Estimates, from a fitted model

# ML-estimated elastic constant C12 [GPa]; ML-estimated thermal conductivity [W/(m K)]; ML-estimated formation energy [eV/at.]
Nb3.9Ge0.1 = 137, 31.2, -0.06
Ca₀.₁₂Fe₀.₄₆₅₃Si₃Mn₂.₄₃Al₁.₉₈Sb₀.₀₀₄₇O₁₂ = 110, 4.24, -2.93
Fe₂HgO₄ = 131, 4.39, -1.34
Co₃N = 143, 6.7, 0.03
Ti0.89V0.11 = 89, 11.7, 0.00
CoMnPd = 106, 39.2, -0.19
Ca₆O₈Sn = 63, 5.3, -3.06
LiSiNi1.9B0.1 = 112, 49.3, -0.49